Machine-learning estimates, not calculations

- Re(0001) [P6<sub>3</sub>/mmc]/ScAl<sub>3</sub>(111) [Pm-3m]: ML-estimated r2SCAN+rVV10 work of separation 4 J/m²
- NaI(100) [Fm-3m]/Sc<sub>2</sub>O<sub>3</sub>(100) [Ia-3]: ML-estimated r2SCAN+rVV10 work of separation 0.6 J/m²